Learned estimates of DFT results for real and hypothetical materials.

- Mn$_{2}$Ga$_{3}$ [P4$_{1}$32, #213], Ga–Mn antisite pair, charge: 0: ML-r²SCAN formation energy of a pair of neighbouring anti-site defects 0.71 eV
- CaBiO3 [P21/c], Bi and Ca on each other's sites, charge: 0: ML-r²SCAN formation energy of a pair of neighbouring anti-site defects 0.44 eV
- Ca$_{2}$Pt$_{7}$ [Cmcm, #63], Pt–Ca antisite pair, charge: 0: ML-r²SCAN formation energy of a pair of neighbouring anti-site defects 2.88 eV
- Sc$_{2}$Cr$_{2}$C$_{3}$ [C2/m, #12], Cr–Sc antisite pair, charge: 0: ML-r²SCAN formation energy of a pair of neighbouring anti-site defects 2.34 eV
- LiNbAl [Imma, #74], Al–Nb antisite pair, charge: 0: ML-r²SCAN formation energy of a pair of neighbouring anti-site defects 0.77 eV
- FeMn10B3 [Fm-3m], Mn and Fe on each other's sites, charge: 0: ML-r²SCAN formation energy of a pair of neighbouring anti-site defects 0.00 eV
- AgReSn$_{2}$P$_{4}$ [I-4, #82], Re–Ag antisite pair, charge: 0: ML-r²SCAN formation energy of a pair of neighbouring anti-site defects 2.96 eV
- MgAl$_{2}$O$_{4}$ (magnesium aluminum oxide) [Imma, #74], Al–Mg antisite pair, charge: 0: ML-r²SCAN formation energy of a pair of neighbouring anti-site defects 0.21 eV
- Ti$_{2}$IrHg$_{2}$ [I4/mmm, #139], Ir–Hg antisite pair, charge: 0: ML-r²SCAN formation energy of a pair of neighbouring anti-site defects 1.11 eV
- Gd$_{3}$GaO$_{6}$ [Cmc2$_{1}$, #36], Ga–Gd antisite pair, charge: 0: ML-r²SCAN formation energy of a pair of neighbouring anti-site defects 2.45 eV
- BaSrCa$_{2}$Pt [P4/mmm, #123], Pt–Sr antisite pair, charge: 0: ML-r²SCAN formation energy of a pair of neighbouring anti-site defects 3.22 eV
- Ru$_{2}$TiSn [Fm-3m, #225], Sn–Ti antisite pair, charge: 0: ML-r²SCAN formation energy of a pair of neighbouring anti-site defects 1.46 eV
- Fe$_{2}$Si (diiron silicide) [P-3m1, #164], Fe–Si antisite pair, charge: 0: ML-r²SCAN formation energy of a pair of neighbouring anti-site defects 0.91 eV
- Mn$_{3}$AlFe$_{12}$Si$_{13}$ [P6/mmm, #191], Fe–Mn antisite pair, charge: 0: ML-r²SCAN formation energy of a pair of neighbouring anti-site defects 0.19 eV
- Zr3GaN [Pm-3m], Ga and Zr on each other's sites, charge: 0: ML-r²SCAN formation energy of a pair of neighbouring anti-site defects 2.33 eV
- Li$_{7}$NiSi$_{16}$ [Fm-3m, #225], Li–Ni antisite pair, charge: 0: ML-r²SCAN formation energy of a pair of neighbouring anti-site defects 1.10 eV
- SrIn2WO8 [C2/c], In and W on each other's sites, charge: 0: ML-r²SCAN formation energy of a pair of neighbouring anti-site defects 1.88 eV
- MgTiN2 [Pmmn], Mg and Ti on each other's sites, charge: 0: ML-r²SCAN formation energy of a pair of neighbouring anti-site defects 0.50 eV
- Rh$_{2}$Si$_{2}$Se [P2/m, #10], Rh–Si antisite pair, charge: 0: ML-r2SCAN+rVV10 formation energy of a pair of neighbouring anti-site defects 2.84 eV
- Zr25Sn3Ge3Bi3Pb9 [P63/mcm], Ge and Pb on each other's sites, charge: 0: ML-r²SCAN formation energy of a pair of neighbouring anti-site defects 0.60 eV
- Sc2Ni2Sn [P4/mbm], Ni and Sn on each other's sites, charge: 0: ML-r²SCAN formation energy of a pair of neighbouring anti-site defects 1.66 eV
- Ba$_{5}$Pd$_{5}$Sn [P-6m2, #187], Pd–Sn antisite pair, charge: 0: ML-r²SCAN formation energy of a pair of neighbouring anti-site defects 0.99 eV
- GaPd$_{2}$Sn [Fm-3m, #225], Pd–Ga antisite pair, charge: 0: ML-r²SCAN formation energy of a pair of neighbouring anti-site defects 0.90 eV
- RuSb$_{2}$ (ruthenium diantimonide) [P6$_{3}$/mmc, #194], Sb–Ru antisite pair, charge: 0: ML-r²SCAN formation energy of a pair of neighbouring anti-site defects 4.24 eV